{"compound": "HfRhCuGa(111) surface", "space_group": "F-43m", "method": "ML-DFT (PBEsol)", "E_vac − EF [eV]": 4.76}
{"compound": "BaCuCo2F8", "space_group": "P-1", "method": "ML-r²SCAN+U", "mh [m₀]": 17.1}